Yb₃NbFe₈Pt₇ (R3m) was studied in ML-r²SCAN, where its modulus of elasticity in shear equals 58 GPa.